Estimated by a model fitted to DFT

formula & method & remark & work of separation [J/m²] \\
\hline
C2/c Ta6S(100) on Pm-3m LaZn(110) & ML-predicted r2SCAN+rVV10 & - & 2.63 \\
P63/mmc Na3P (0001) on an Immm CsO (010) substrate & ML-predicted r2SCAN+rVV10 & - & 0.48 \\
P21/m HfTe3(001) on R-3m Sb(0001) & ML-predicted r2SCAN+rVV10 & - & 0.36 \\
I41md NbP (103) on a P4/mmm TiAl (001) substrate & ML-predicted r2SCAN+rVV10 & - & 4.7 \\
Pm-3m LaAlO3 (110) on a Cmcm CaPtO3 (110) substrate & ML-predicted r2SCAN+rVV10 & - & 3.85 \\
R-3m MgB9N (0001) on a P4/nmm BiOI (001) substrate & ML-predicted r2SCAN+rVV10 & - & 0.36 \\
Fm-3m GeTe (110) on a P-4m2 AlInAs2 (112) [zincblende (110)] substrate & ML-predicted r2SCAN+rVV10 & - & 0.77 \\
Na (110)/InTaO4 (010) interface & ML-predicted r2SCAN+rVV10 & this method failed a lab check: a work of adhesion's change between two substrates & 1.58 \\
P63/mmc Tm (0001) on an I41md TaP (101) substrate & ML-predicted r2SCAN+rVV10 & - & 4.12 \\
P4/mmm MnPt(101) on Cmc21 Zn2PN3(100) & ML-predicted r2SCAN+rVV10 & this method failed a lab check: work of separation & 1.73 \\
Fm-3m Pd (110) on a Pmn21 AgCu2PS4 (110) substrate & ML-predicted r2SCAN+rVV10 & this method failed a lab check: work of separation & 1.65 \\
R-3c LaAlO3 (10-14) on a F-43m SiGe (110) substrate & ML-predicted r2SCAN+rVV10 & - & 2.38 \\